# Output of a DFT surrogate (not first-principles results)

- a-Sr₅₉C₄₁ (2.176 g/cm3): ML-r2SCAN+rVV10 (remark: a learned potential made the glass) Young's modulus 31 GPa
- a-Si₇₆H₂₄ (at.%, 2.066 g/cm3): ML-r2SCAN (remark: a learned potential made the glass) static dielectric constant 13
- a-Al₂O₃/TiSi₃ interface: ML-r2SCAN (remark: a learned potential made the glass) unrelaxed work of separation 1.3 J/m²
- (011̄1)-oriented BGaSc surface (space group P3̄m1, trigonal): ML-r2SCAN surface energy 1.4 J/m²